Estimates for ideal, clean interfaces

P213 OsSi(100) on P42/mnm SnO2(100) was studied in ML-r2SCAN+rVV10, where its ideal work of separation equals 2.2 J m⁻².